Estimated by a model fitted to DFT

When P6422 TaSi2(10-11) on P-421m BaS3(100) is calculated with ML-estimated r2SCAN+rVV10 (remark: this method failed a lab check: work of separation), the work of separation is 1.7 J/m2.
When B2 VTc(100) on top of zircon-type ZrSiO4(110) is calculated with ML-estimated r2SCAN+rVV10 (remark: this method failed a lab check: work of separation), the work of separation is 2.1 J/m2.